Surrogate-model predictions

Within ML-predicted HSE06, the C_i defect paired with the P_Ge substitutional defect at nearest-neighbour distance in diamond-cubic Ge (Fd-3m) (remark: shallow levels aren't counted) is found to have a ε(+1/0) − E_V of 0.35 eV.

The N interstitial and F at an interstitial site on neighbouring sites in monoclinic HfO2 was studied in surrogate HSE06, where its neutral-state association energy equals 2.26 eV.